Estimates, from a fitted model

The ML-estimated volume per atom of CsThTlS3 is of order 31.6 Å³.